Q: What does ML-DFT-r2SCAN give for monoclinic CaCu$_2$In$_2$ [C2/m]?
A: The permittivity at 633 nm (ε2) is 14.

Q: What does ML-DFT-r2SCAN give for Fe3Co3Si2 [R3m]?
A: The permittivity at 633 nm (ε2) is 27.

Task: estimate the ML-DFT-r2SCAN result for hexagonal C$_4$Ga$_3$Ta$_2$ [P6$_3$/mmc].
Answer: permittivity at 633 nm (ε2) 11

Task: estimate the ML-DFT-r2SCAN result for monoclinic CuLa$_2$Ru [P2$_1$/m].
Answer: permittivity at 633 nm (ε2) 26

Q: What does ML-DFT-r2SCAN give for tetragonal CaLa$_2$Tl$_9$ [P4$_2$/nmc]?
A: The permittivity at 633 nm (ε2) is 15.

Task: estimate the ML-DFT-r2SCAN result for ZrNiPtGe [I-4m2].
Answer: permittivity at 633 nm (ε2) 27

Q: What does ML-DFT-r2SCAN give for orthorhombic ordered TiSi$_{2.5}$Ge$_{0.5}$ [Pbam]?
A: The permittivity at 633 nm (ε2) is 26.

Task: estimate the ML-DFT-r2SCAN result for cubic Ga$_6$In$_2$NO [Fm-3m].
Answer: permittivity at 633 nm (ε2) 28

Q: What does ML-DFT-r2SCAN give for hexagonal Sn$_3$Th [P6$_3$/mmc]?
A: The permittivity at 633 nm (ε2) is 29.

Q: What does ML-DFT-r2SCAN give for Sr2In17 [Fmm2]?
A: The permittivity at 633 nm (ε2) is 23.

Q: What does ML-DFT-r2SCAN give for tetragonal AlGa$_5$Y [P4/mmm]?
A: The permittivity at 633 nm (ε2) is 27.

Task: estimate the ML-DFT-r2SCAN result for SrMg2Zn4 [I4/mmm].
Answer: permittivity at 633 nm (ε2) 29

Task: estimate the ML-DFT-r2SCAN result for Ag5In4Sn [I4/m].
Answer: permittivity at 633 nm (ε2) 18

Task: estimate the ML-DFT-r2SCAN result for tetragonal Ag$_2$IrTa [P4$_2$/mmc].
Answer: permittivity at 633 nm (ε2) 25

Task: estimate the ML-DFT-r2SCAN result for orthorhombic GaNb$_2$Ti$_6$ [P2$_1$2$_1$2].
Answer: permittivity at 633 nm (ε2) 24

Task: estimate the ML-DFT-r2SCAN result for hexagonal InNNbTi [P-6m2].
Answer: permittivity at 633 nm (ε2) 21

Q: What does ML-DFT-r2SCAN give for tetragonal Al$_2$NiRh$_4$Zn [P4/mmm]?
A: The permittivity at 633 nm (ε2) is 25.

Task: estimate the ML-DFT-r2SCAN result for tetragonal CuGa$_4$Ge$_2$Mo [P4/mmm].
Answer: permittivity at 633 nm (ε2) 30

Task: estimate the ML-DFT-r2SCAN result for tetragonal RhScZn$_2$ [I4/mmm].
Answer: permittivity at 633 nm (ε2) 17

Q: What does ML-DFT-r2SCAN give for Ba6Th4Zr3Pt3N6 [P-42m]?
A: The permittivity at 633 nm (ε2) is 8.

Q: What does ML-DFT-r2SCAN give for Sc5Hg2B4C2 [C2/m]?
A: The permittivity at 633 nm (ε2) is 15.

Task: estimate the ML-DFT-r2SCAN result for hexagonal AuNdRh [P6$_3$mc].
Answer: permittivity at 633 nm (ε2) 28

Q: What does ML-DFT-r2SCAN give for orthorhombic GaInO$_7$Tm$_4$Zr$_{10}$ [Amm2]?
A: The permittivity at 633 nm (ε2) is 18.

Q: What does ML-DFT-r2SCAN give for Mg2HfIr [P4/mmm]?
A: The permittivity at 633 nm (ε2) is 19.